# Learned estimates of DFT results for real and hypothetical materials (not simulated directly)

ML-DFT-r2SCAN gives Rh3CuV2 (P4/mmm) a plasmonic quality −ε1/ε2 at 633 nm of 0.14. ML-DFT-r2SCAN gives SrHf2Al4 (Cmmm) a plasmonic quality −ε1/ε2 at 633 nm of 0.05. ML-DFT-r2SCAN gives Ga5Ti2Sc (I4/mmm) a plasmonic quality −ε1/ε2 at 633 nm of 0.00. ML-DFT-r2SCAN gives InPd2Mg2 (R-3m) a plasmonic quality −ε1/ε2 at 633 nm of 1.26. ML-DFT-r2SCAN predicts that Zr4Mg (I4/m) has a plasmonic quality −ε1/ε2 at 633 nm of 0.26. ML-DFT-r2SCAN gives TiGe (Ia-3) a plasmonic quality −ε1/ε2 at 633 nm of 0.01. ML-DFT-r2SCAN predicts that Y6C3N2 (C2/m) has a plasmonic quality −ε1/ε2 at 633 nm of 0.00. ML-DFT-r2SCAN predicts that AuCu3Pt2 (P4/mmm) has a plasmonic quality −ε1/ε2 at 633 nm of 0.60. ML-DFT-r2SCAN predicts that ScBe13 (Fm-3c) has a plasmonic quality −ε1/ε2 at 633 nm of 0.00. ML-DFT-r2SCAN gives Ca3Co (P63/mmc) a plasmonic quality −ε1/ε2 at 633 nm of 0.53. ML-DFT-r2SCAN gives Al3Ag2La2 (C2/m) a plasmonic quality −ε1/ε2 at 633 nm of 0.18. ML-DFT-r2SCAN predicts that AlNiZn2 (Pmmn) has a plasmonic quality −ε1/ε2 at 633 nm of 0.00.